The (100) surface of RbCl4 (space group P21/c) (from the bulk band edges) was studied in ML-r2SCAN+rVV10, where its ionisation energy equals 6.8 eV.

A neutral O monovacancy in Ba3MoOSe4 (space group P-1) (O-rich conditions) was studied in ML-r2SCAN, where its defect formation enthalpy ΔH_f equals 5.0 eV.

A neutral Ti monovacancy in Ba7RaTi8O24 (space group I4mm) (Ti-rich conditions) was studied in ML-r2SCAN, where its defect formation enthalpy ΔH_f equals 13.3 eV.

Within ML-r2SCAN, the interchange of one Si atom and one Ru atom in RuSi2 (space group P6_422) (charge: 0) is found to have a swap energy ΔE_swap for two nearby atoms of 3.9 eV.

Zn(0001) on Co-ended CoSi(111) (FeSi structure) was studied in ML-r2SCAN+rVV10 (remark: this method failed a lab check), where its interface separation energy equals 2.1 J/m^2.

Within ML-r2SCAN, Zn2Ga2Pt4W (space group P4_2/mmc) is found to have a ΔH_f of -0.5 eV/atom.

Within ML-r2SCAN+rVV10, ordered BeSe0.2Te0.8 (space group P3m1) is found to have an estimated energy band gap of 2.1 eV.

non-crystalline Bi30.8Al4.1Zn2.8In2.8O59.4 was studied in ML-r2SCAN (remark: a learned potential made the glass), where its static relative permittivity ε_r equals 23.

Within ML-r2SCAN+rVV10 with HSE06 band edges, an orthorhombic YGe (010) contact on tetragonal PrSF (001) (remark: this method failed a lab check; 4f levels left out) is found to have an n-SBH of -0.3 eV.

ZnThN2 (space group R-3m) was studied in ML-r2SCAN (remark: without LO-TO splitting), where its highest Γ-point phonon frequency equals 716 cm^-1.

The (001) surface of AlSi3Se6 (space group Pbam) was studied in ML-r2SCAN, where its adsorption energy of OOH calculated with the r²SCAN functional equals 4.4 eV.

non-crystalline SiSe (atomic ratio Si:Se = 35:65) was studied in an ML model of a learned potential, where its volumetric mass density equals 3.0 g/cm³.

Within ML-r2SCAN+D4, the (0001) surface of Bi2Se2O (space group R-3m) is found to have an ionisation energy of 6.0 eV.

The (001) surface plane of TlTbTe4 (space group P4/nbm) was studied in ML-r2SCAN (remark: 4f levels left out), where its ionisation energy equals 3.5 eV.

Within ML-HSE06 with spin–orbit coupling, GaAs/Zn0.5Mg0.5S0.875Se0.125 on AlAs(001) (remark: this method failed a lab check) is found to have a barrier height for electrons going from GaAs to Zn0.5Mg0.5S0.875Se0.125 of 0.3 eV.

An interstitial H atom in CdIn4As4S (space group R3m) was studied in ML-r2SCAN+rVV10 with HSE06 band edges (remark: further charges may be stable), where its (1+/0) thermodynamic transition level above the valence band edge equals 0.5 eV.